Machine-learning estimates, not calculations

Task: estimate the surrogate r²SCAN+rVV10 result for the LaInO3(001)/Ba3V2O8(01-12) interface.
Answer: ideal work of separation 1.2 J/m2

Task: estimate the surrogate r²SCAN+rVV10 result for the ZrW2(100)/CdO(100) interface (remark: this method failed a lab check: work of separation).
Answer: ideal work of separation 3.19 J/m2